Estimates, from a fitted model

# ML-estimated Debye characteristic temperature [K]; ML-estimated energy of formation [eV/atom]; ML-estimated volume per atom [Å³]; ML-estimated coefficient of thermal conductivity [W/(m K)]; ML-estimated elastic modulus E [GPa]
ErP0.25Bi0.75 is 199 -1.1 27.9 3.9 90
Nd2CoPd2 is 196 -0.60 20.5 7.7 69
CeSiPd2 is 217 -0.9 18.99 10 89
CdBRh3 is 327 -0.27 13.43 28 198
Ba2Si2Au2OF2 is 223 -2.0 19.46 2.4 79
PrCuTe0.94S0.06 is 223 -1.0 24.5 2.9 79
Cr3Bi14 is 108 0.01 29.3 5.8 33.7
Hf2Zr0.9Pd0.1Ni4As4 is 337 -0.76 15.64 2.3 167
LaPt2O2C is 271 -1.6 15.16 2.9 123
LaIr4Rh12 is 382 -0.08 15.00 44 328
Re0.53Mo0.47 is 375 0.01 15.09 31 341
VCo1.85Ni0.15Ru is 472 -0.15 12.06 27 290
Cr0.35Sb2Pd0.65 is 218 -0.26 22.7 4.3 94
CsTbSe2 is 203 -2.0 32.3 1.6 57
Ni0.5Mg0.5O is 735 -2.2 9.21 22 268
SrIrGe3 is 262 -0.56 20.0 19 103
SrYb2 is 123 -0.07 44.5 5.6 21.5
Li3Ag2P3 is 315 -0.44 16.46 3.0 75
TaZn4Al8 is 403 -0.16 16.10 23 149
Ti0.02Zr0.98O2 is 590 -3.8 11.40 5.9 246
BaPd3N6 (Cmmm, orthorhombic) is 276 0.09 14.72 8.0 77
CrMo3S4 is 337 -0.75 16.15 3.3 134
V2Cl is 334 -0.73 16.11 5.8 90
Fe1.8Rh0.2P (P-62m) is 446 -0.50 11.52 2.9 219